At the ML-r2SCAN+rVV10 with HSE06 band edges level, Sn (100)/LiTaO<sub>3</sub> (11−20) (lithium niobate type) shows an electron barrier of 1.0 eV.
According to ML-r2SCAN+rVV10 with HSE06 band edges, Pt (111)/TiO<sub>2</sub> (110) (brookite structure) has an electron barrier of 0.8 eV.